Surrogate-model predictions

monoclinic NbSe3(001)/orthorhombic Sr2SnS4(100) interface by surrogate r2SCAN+rVV10 (remark: this method failed a lab check: work of separation) → work of separation 0.38 J/m²